In place of calculations or measurements, all entries below give a machine-learned model's estimate of what the named method would yield. Some random noise has been added.

Turning to an interface holding a sheet density of 7.7e14 chlorine atoms per cm² between Fe(110) and Zr-terminated ZrB2(0001) (aluminium diboride type) (remark: not checked against measurements), the ML-estimated r²SCAN relaxed separation energy per unit area amounts to about 0.1 J m-2.
As for the Rh(001)/ThO2(111) (fluorite type) stack with 4.6 atoms of fluorine per square nanometre between the layers (remark: this method failed a lab check: a work of adhesion's change between two substrates), the relaxed film-substrate work of separation with ML-estimated r2SCAN+rVV10 comes out at 1.5 J m-2.
Here the relaxed film-substrate work of separation for the Au(001)/VC(001) (rock salt type) stack with an amount of chlorine equivalent to 2/3 ML between the layers (remark: not checked against measurements) is given by ML-estimated r²SCAN as 0.35 J m-2.
For the interface between Sb(0001) and NiSi(111) (MnP type) containing 1.14 ML of oxygen (remark: this method has passed no lab check, and failed one on pairs that react), the relaxed interfacial work of separation expected from ML-estimated r2SCAN+rVV10 is about 0.6 J m-2.
The entry for a film of Ag(001) on HfO2(210) (polar orthorhombic hafnia structure) with a sheet density of 4.4e14 sulfur atoms per cm² at the interface (remark: this method failed a lab check: a work of adhesion's change between two substrates) records the ML-estimated r2SCAN+rVV10 interfacial work of separation (both surfaces relaxed, impurity retained by the one that binds it more strongly) as about 0.69 J m-2.
Entry for the Ru(0001)-on-O-terminated PdCoO2(0001) (delafossite type) interface carrying 6.3e14 atoms/cm² of aluminum (remark: not checked against measurements): ML-estimated r²SCAN interfacial work of separation (both surfaces relaxed, impurity retained by the one that binds it more strongly) = 2.73 J m-2.
At the ML-estimated r2SCAN+rVV10 level, the work of separation (relaxed separated slabs minus the joined interface, per unit area, with the impurity on its preferred side) for Mg(0001) on V-terminated V3Si(001) (A15 type) with chlorine at a coverage of 3/4 ML trapped beneath the film (remark: this method has passed no lab check, and failed one on pairs that react) is about 0.7 J m-2.
Entry for the TiN(001)/MoB(112) (α-MoB type) interface after the addition of 10.4 atoms of fluorine per square nanometre (remark: this method has passed no lab check, and failed one on pairs that react): ML-estimated r2SCAN+rVV10 work of separation after relaxation = 1.1 J m-2.
